Calculated results with some random noise added

Compound, Space group, System, Functional, Remark, Result
HfO2, Pca21, nearest-neighbor pair of silicon substituting for hafnium and a carbon atom occupying an oxygen site, approximate HSE06, the host may rearrange around C_O–Si_Hf(+6); C_O–Si_Hf(+6) may not be converged; the host may rearrange around C_O(+6); C_O(+6) may not be converged, binding energy (positive if they attract) (C_O(+6) + Si_Hf(0) → C_O–Si_Hf(+6)) 2.45 eV
4H-SiC, -, C_i defect next to an extra O atom between lattice sites, approximate HSE06, -, binding energy of the complex formed via C_i(+1) + O_i(0) → C_i–O_i(+1) 2.78 eV
"Hf0.5Zr0.5O2 in hafnia's polar orthorhombic form, with Hf and Zr in alternate (001) planes", -, single Zr vacancy and Ta at a site normally held by Hf side by side, approximate HSE06, the host may rearrange around Ta_Hf–v_Zr(0); Ta_Hf–v_Zr can rearrange into a lower defect, position of the 0/-1 level above the VBM 1.56 eV
bulk 2H-WS2, -, substitutional Re on the W sublattice next to a vacancy on the S site, approximate HSE06, the donor level of Re_W is probably too deep, neutral-state association energy 0.67 eV
molybdenite (MoS2), P63/mmc, Cl_S-F_S complex, approximate HSE06, -, fixed-charge binding energy (q = +1) -0.47 eV
hexagonal La2O3, -, N on O's site, approximate HSE06, N_O(+4) may not be converged; the host may rearrange around N_O(+2), E(+4/+2) − E_VBM 1.76 eV
2H-WSe2, -, H interstitial paired with a vacancy on the W sublattice at nearest-neighbour distance, approximate HSE06, -, binding energy at E_F = mid-gap 1.32 eV
bixbyite Sc2O3, -, Zr occupying one Sc site in the first coordination shell of N substituting for O, approximate HSE06, N_O–Zr_Sc(+5) has rearranged away from the named sites; N_O–Zr_Sc(+5) may not be converged, transition level above valence band (+5/+3) 0.8 eV
germanium, -, In at a Ge site beside Ga in place of one Ge atom, approximate HSE06, -, -1/-2 level relative to the VBM 0.09 eV
alpha-quartz GeO2, P3121, nearest-neighbor pair of a hydrogen atom at an interstitial site and phosphorus in place of one germanium atom, approximate HSE06, the host may rearrange around P_Ge–H_i(0), (+2/0) level measured from the valence band maximum 3.75 eV
α-Al2O3, -, complex of Hf on the Al sublattice and one Zn atom in place of a host Al atom at nearest-neighbour separation, approximate HSE06, -, transition level above valence band (+1/0) 0.04 eV
wurtzite GaN, P63mc, cadmium in place of one gallium atom, approximate HSE06, -, ε(0/-1) − E_V 0.24 eV
BN, F-43m, "+4 state of Zr(i), zinc-blende", approximate r2SCAN, "In r2SCAN a form with the displaced host atom further from the guest, or the host further rearranged, lies up to 0.6 eV below the lowest compact form", long-range migration barrier (in all three dimensions) 3.97 eV
rutile SnO2, -, single O vacancy adjacent to Al occupying one Sn site, approximate HSE06, -, binding energy (positive if they attract) (Fermi level at the conduction band's bottom) 0.62 eV
Ir, -, "Ir-site Al with an adjacent Ir vacancy, fcc", approximate r2SCAN, -, migration enthalpy (in all three dimensions) 2.4 eV
Si2N2O, -, "In_int [+1], orthorhombic", approximate r2SCAN, -, migration barrier (along [0 0 1]) 0.88 eV
In2O3, Ia-3, "S migration by the interstitial mechanism, bixbyite, charge +2", approximate r2SCAN, -, migration barrier (in all three dimensions) 1.33 eV
diamond cubic Si, Fd-3m, Si vacancy beside a Ge_Si substitution, approximate HSE06, -, 0/-1 thermodynamic level below the CBM 0.44 eV
monoclinic ZrO2, P21/c, V_Zr defect directly beside the Si-on-Zr substitution, approximate HSE06, the host may rearrange around Si_Zr–v_Zr(0); Si_Zr–v_Zr(-4) may not be converged, (0/-4) level measured from the valence band maximum 2 eV
zinc-blende GaAs, -, complex of Cu substituting for Ga and Mg substituting for Ga, approximate HSE06, -, transition level for -1/-2 relative to the VBM 0.79 eV
α-quartz SiO2, P3221, C_O-C_Si pair, approximate HSE06, -, transition level above valence band (+1/0) 3.23 eV
zinc-blende GaSb, -, "Be on Ga moving with a neighbouring V_Ga, q = -4", approximate r2SCAN, "The guest and the vacancy have formal charges of one sign, so they may repel, and be kept together only by the definition", migration barrier (in all three dimensions) 1.78 eV
YOF, R-3m, "Pd migration by the interstitial mechanism, rhombohedral, charge 0", approximate r2SCAN, -, migration enthalpy (within the (0 0 1) plane) 1.03 eV
CdTe, F-43m, "vacancy-mediated Na_Cd (V_Cd partner) [-3], zinc-blende", approximate r2SCAN, "The guest and the vacancy have formal charges of one sign, so they may repel, and be kept together only by the definition; In r2SCAN a form with the empty site further from the guest, or the host further rearranged, lies up to 0.2 eV below the lowest compact form", migration enthalpy (in all three dimensions) 0.53 eV